Values estimated by a neural network for materials that may not exist (not first-principles results):

Rb2HgPb in Cmcm, temperature: 300 / ML-r²SCAN+rVV10 / κL (avg., isotopically pure, 300 K, r2SCAN-BTE): 0.43 W m-1 K-1
BaPtAu2S4 in P2/m / ML-r2SCAN meta-GGA / κL (avg., isotopically pure, 300 K, r2SCAN-BTE): 2.71 W m-1 K-1
W7PoO24 in P1, 300 K / ML-r²SCAN+U / lattice thermal conductivity κl in the absence of isotopic disorder: 5.2 W m-1 K-1
C16H14IN5 in Pmn2_1, 300 K / ML-r2SCAN meta-GGA / lattice thermal conductivity κl in the absence of isotopic disorder: 1.25 W m-1 K-1
CdCoMnF6 in P312, at 300 K / ML-r²SCAN+U / lattice thermal conductivity κl in the absence of isotopic disorder: 3.4 W m-1 K-1
PbGa2O4 in Ama2, 300 K / ML-r2SCAN meta-GGA / lattice thermal conductivity κl in the absence of isotopic disorder: 1.21 W m-1 K-1
Y4NiGeTeSe2O10 in Pmc2_1, 300 K / ML-r2SCAN meta-GGA / lattice thermal conductivity κl in the absence of isotopic disorder: 2.51 W m-1 K-1
Ba2TeCl2 in I4/mmm, at 300 K / ML-r²SCAN+rVV10 / lattice thermal conductivity κl in the absence of isotopic disorder: 2.70 W m-1 K-1
RuGa2Al in P42nm, at 300 K / ML-r2SCAN meta-GGA / lattice thermal conductivity κl in the absence of isotopic disorder: 6.3 W m-1 K-1
NiSc2SnO6 in R3, 300 K / ML-r²SCAN+U / lattice thermal conductivity κl in the absence of isotopic disorder: 11.8 W m-1 K-1
KBaHf6N9 in P312, 300 K / ML-r2SCAN meta-GGA / lattice thermal conductivity κl in the absence of isotopic disorder: 7.3 W m-1 K-1
BiCuIrF6 in P-31c, 300 K / ML-r2SCAN meta-GGA / lattice thermal conductivity κl in the absence of isotopic disorder: 1.09 W m-1 K-1
KRbNdTlTe4 in P-1, 300 K / ML-r²SCAN+rVV10 / lattice thermal conductivity κl in the absence of isotopic disorder: 0.54 W m-1 K-1
Zn2CdGeTe2Se2 in C2 / ML-r²SCAN+rVV10 / κL (avg., isotopically pure, 300 K, r2SCAN-BTE): 3.2 W m-1 K-1
Ca3ZnCu2H3O9 in P-1, at 300 K / ML-r²SCAN+U / lattice thermal conductivity κl in the absence of isotopic disorder: 3.9 W m-1 K-1
MgBeTe2 in P3m1, 300 K / ML-r²SCAN+rVV10 / lattice thermal conductivity κl in the absence of isotopic disorder: 16.5 W m-1 K-1
Li2ZrTl2Te3S in P-1, 300 K / ML-r²SCAN+rVV10 / lattice thermal conductivity κl in the absence of isotopic disorder: 0.48 W m-1 K-1
Bi3InS6 in R-3 / ML-r²SCAN+rVV10 / κL (avg., isotopically pure, 300 K, r2SCAN-BTE): 1.23 W m-1 K-1
SrPt(SO4)2 in P-1, 300 K / ML-r2SCAN meta-GGA / lattice thermal conductivity κl in the absence of isotopic disorder: 1.71 W m-1 K-1
Pt15RuSe16 in Fmmm, at 300 K / ML-r²SCAN+rVV10 / lattice thermal conductivity κl in the absence of isotopic disorder: 16.5 W m-1 K-1
Ca3Nd2Si3O12 in Ia-3d, 300 K / ML-r2SCAN meta-GGA / lattice thermal conductivity κl in the absence of isotopic disorder: 2.10 W m-1 K-1
CsSmS2 in P63/mmc / ML-r2SCAN meta-GGA / κL (avg., isotopically pure, 300 K, r2SCAN-BTE): 3.3 W m-1 K-1
LiAlPo2 in I-42d, 300 K / ML-r²SCAN+rVV10 / lattice thermal conductivity κl in the absence of isotopic disorder: 3.4 W m-1 K-1
MgSrBr4 in I4_1md, 300 K / ML-r²SCAN+U / lattice thermal conductivity κl in the absence of isotopic disorder: 0.65 W m-1 K-1
BaAs2Se4 in Cc, at 300 K / ML-r²SCAN+rVV10 / lattice thermal conductivity κl in the absence of isotopic disorder: 0.51 W m-1 K-1
barium dimolybdate in P4/mmm, 300 K / ML-r2SCAN meta-GGA / lattice thermal conductivity κl in the absence of isotopic disorder: 2.56 W m-1 K-1
dirubidium pentafluoroaluminate in Pnma, 300 K / ML-r2SCAN meta-GGA / lattice thermal conductivity κl in the absence of isotopic disorder: 1.19 W m-1 K-1
Ra3TiS5 in I4/mcm, 300 K / ML-r²SCAN+rVV10 / lattice thermal conductivity κl in the absence of isotopic disorder: 0.82 W m-1 K-1
Rb3Y3ThTe8 in R-3m, temperature: 300 / ML-r²SCAN+rVV10 / κL (avg., isotopically pure, 300 K, r2SCAN-BTE): 1.40 W m-1 K-1
Bi3ZnAlS7 in P6_3, 300 K / ML-r2SCAN meta-GGA / lattice thermal conductivity κl in the absence of isotopic disorder: 0.84 W m-1 K-1
AlFeF6 in Pnma, 300 K / ML-r²SCAN+U / lattice thermal conductivity κl in the absence of isotopic disorder: 6.4 W m-1 K-1
ZnMnSeO6 in C2/c, 300 K / ML-r²SCAN+U / lattice thermal conductivity κl in the absence of isotopic disorder: 9.0 W m-1 K-1